Rough figures, taken from calculations and perturbed at random

{"formula": "HfO₂", "sg": "P2₁/c", "case": "Au hopping between interstitial positions, monoclinic, 1- charge state", "xc": "approximate r2SCAN meta-GGA", "remark": "The r2SCAN search in 96 sites also met a path whose top is at only about 1.6 eV", "migration barrier within the (1 0 0) plane [eV]": 2.54}